Surrogate-model predictions

hafnium oxide HfO2 [Pca21], nearest-neighbor Li_Hf–Li_Hf pair / ML-estimated HSE06 / pair binding energy for Li_Hf′ + Li_Hf′ -> (Li_Hf–Li_Hf)′′ (energy cost of separating the pair): 1.51 eV
c-Si, nearest-neighbor Se_Si–Ga_Si pair / surrogate HSE06 / pair binding energy for Ga_Si′ + Se_Si• -> (Ga_Si–Se_Si)× (energy cost of separating the pair): 0.99 eV